Surrogate-model predictions for known or invented materials.

| Crystal | Functional | Remark | V_th shift [V] |
|---|---|---|---|
| a-SiO2/a-HfO2 (oxide layer: 75% Ho + 25% Sn) | ML-r2SCAN | a learned potential made the glass; this method failed a lab check; the HfO2 is largely crystalline | -0.283 |